Provenance: each value below was estimated by a machine-learned model emulating the named method, and none was calculated or measured. Some random noise has been added.

Within ML-predicted r2SCAN+rVV10, the relaxed work of separation for an overlayer of Pd(111) on HfO₂(101) (tetragonal zirconia structure) with B at 0.14 monolayer coverage at the buried interface (remark: this method failed a lab check: a work of adhesion's change between two substrates) comes to 1.9 J/m².
If ML-predicted r2SCAN+rVV10 is used for Sc(0001) on Si₂N₂O(110) (sinoite type) with 3.0 atoms of O per square nanometre between them (remark: this method failed its lab check), the resulting relaxed separation work (lower of the values for leaving the impurity on the film or on the substrate) is 2.56 J/m².
With ML-predicted r2SCAN+rVV10, the relaxed film-substrate work of separation for the Cr(110)-on-LiTaO₃(101̄0) (lithium niobate type) interface carrying 9.9e14 atoms/cm² of B (remark: this method failed a lab check: a work of adhesion's change between two substrates) is 1.82 J/m².
If ML-predicted r2SCAN+rVV10 is used for the V(110)-on-TiO₂(100) (rutile structure) interface carrying an amount of Cr equivalent to 1/2 ML (remark: this method failed a lab check: a work of adhesion's change between two substrates), the resulting relaxed work of separation is 2.7 J/m².
Based on ML-predicted DFT-r2SCAN, the relaxed work of separation (cost per unit area of detaching the film, with the impurity on the more favourable face) for Ru(0001)/SrF₂(110) (fluorite type) with 6.4 atoms of N per square nanometre between film and substrate (remark: not checked against measurements) is estimated at about 0.3 J/m².
Method: ML-predicted r2SCAN+rVV10; property: relaxed work of adhesion; structure: RuAl(110) on MgAl₂O₄(001) (spinel type) with 0.15 ML of H between them (remark: this method failed a lab check: a work of adhesion's change between two substrates); value: 0.8 J/m².
Going by ML-predicted r2SCAN+rVV10, the interfacial work of separation for the Sn(100)/Mo₂N(101) (anti-anatase type) interface after the addition of Al at an areal density of 7.9 nm^-2 (remark: this method has passed no lab check, and failed one on pairs that react) should be 1.6 J/m².
The table lists the ML-predicted DFT-r2SCAN work of adhesion (energy per area to part the interface into relaxed surfaces, leaving the impurity where the energy is lower) for the interface between Sc(0001) and MgAl₂O₄(001) (spinel type) containing a sheet density of 1.3e15 H atoms per cm² (remark: not checked against measurements) as 0.9 J/m².
In the ML-predicted r2SCAN+rVV10 description of the Ni(001)-on-TiN(001) (rock salt type) interface carrying 7.5 F atoms per square nanometre (remark: this method has passed no lab check, and failed one on pairs that react), the impurity-modified work of separation is 0.95 J/m².
The table lists the ML-predicted DFT-r2SCAN work of adhesion (energy per area to part the interface into relaxed surfaces, leaving the impurity where the energy is lower) for the Nb(110)/ZrO₂(210) (polar orthorhombic hafnia structure) junction incorporating 3.4 atoms/nm² of H (remark: not checked against measurements) as 1.35 J/m².
The ML-predicted DFT-r2SCAN number for the work of separation (relaxed, with the impurity staying on whichever surface gives the lower energy) of the Cr(110)/TaN(101̄0) (tungsten carbide structure) interface with 1.1e15 O atoms per square centimetre (remark: not checked against measurements) is 0.30 J/m².
Note that the ML-predicted DFT-r2SCAN interfacial work of separation for Pb(111) bonded to B-ended ZrB₂(0001) (aluminium diboride type) with 1.0e15 S atoms per square centimetre in between (remark: not checked against measurements) is 0.54 J/m².
When an overlayer of Pt(111) on LiNbO₃(112̄0) (lithium niobate type) with Cl at an areal density of 6.1 nm^-2 at the buried interface (remark: this method failed a lab check: a work of adhesion's change between two substrates) is treated with ML-predicted r2SCAN+rVV10, the relaxed separation work (lower of the values for leaving the impurity on the film or on the substrate) is about 0.58 J/m².
Next is an interface holding Cl at an areal density of 7.5 nm^-2 between Tl(0001) and OsB₂(110) (ruthenium diboride type) (remark: this method has passed no lab check, and failed one on pairs that react), where ML-predicted r2SCAN+rVV10 puts the work of separation at 0.52 J/m².
In the ML-predicted DFT-r2SCAN description of Al(111)/TiSi₂(010) (C49 structure) with 4.8e14 Cl atoms per square centimetre between film and substrate (remark: not checked against measurements), the relaxed work of separation (cost per unit area of detaching the film, with the impurity on the more favourable face) is 0.7 J/m².
Estimated relaxed adhesion energy (work per area to split the interface, minimized over which surface keeps the impurity) for the Nb(110)-on-TiAl-ended Ti₃AlN(111) (antiperovskite type) interface carrying 8.0e14 atoms/cm² of Ti (remark: not checked against measurements) (ML-predicted DFT-r2SCAN): about 3.09 J/m².
When Pb(001) on TaSi₂(101̄1) (C40 type) with an amount of Cl equivalent to 1.33 ML trapped beneath the film (remark: not checked against measurements) is treated with ML-predicted DFT-r2SCAN, the relaxed work of adhesion is 0.24 J/m².
